ML-HSE06 predicts that BeLuRbSe3 [I-42d] has a total magnetic moment per atom of 0.00 μ_B/atom.
ML-r2SCAN gives BaMg2WO6 [R3] (at 300 K) a lattice thermal conductivity along the c axis of 2.8 W m-1 K-1.
ML-r2SCAN gives Pu2Eu3O10 [C2/m] a μ_0M_s of 1.31 T.
ML-r2SCAN predicts that Ni2Sr3Si4 [C2/m] has an elastic tensor component C11 of 119 GPa.
ML-r2SCAN predicts that Ni6Ca2N5 [I4/mmm] has an average interband ε₂ between 800 and 2500 nm of 24.
ML-r2SCAN+rVV10 gives Na2LiLaAsS5 [P1] (at 300 K) a specific-heat-weighted anharmonic phonon linewidth in percent of frequency of 6.2.
ML-r2SCAN+rVV10 gives C12H12EuGdO12 [C222_1] a ΔE to next CB (same spin) of 0.0 eV.
ML-r2SCAN+SOC gives V2SnSrO8 [C2/c] a bandgap (r2SCAN, SOC included) of 3.7 eV.
ML-r2SCAN gives BiInTi6 [Amm2] an ε″(633 nm) of 22.
ML-r2SCAN gives IrHf3 [Cmcm] an ε″(633 nm) of 22.
ML-r2SCAN+SOC predicts that C7H9BO3 [P2_1/c] has a bandgap (r2SCAN, SOC included) of 3.7 eV.
ML-r2SCAN+rVV10 predicts that La6CTe5 [C2/m] has an ε″ (interband, 3 eV) of 4.9.